Properties predicted by machine learning for possibly hypothetical materials (not simulated directly):

silver uranium chloride AgUCl$_6$ in No. 12 | ML-r2SCAN+rVV10 | electron band mass 7.6 mₑ
monolayer phosphorene on 1T-TaSe2 | ML-r2SCAN+rVV10 with HSE06 band edges (remark: this method failed a lab check) | Schottky barrier height for electrons 1.11 eV